Machine-learning estimates for possibly hypothetical materials (not simulated directly)

TiAuAg6 (P4/mmm) was studied in ML-r2SCAN, where its net magnetic moment μ equals 0.000 μB per atom.
Within ML-r2SCAN, Sc4Mn4SnPdRu10 (Cmm2) is found to have a g(EF) of 0.664 per eV per atom.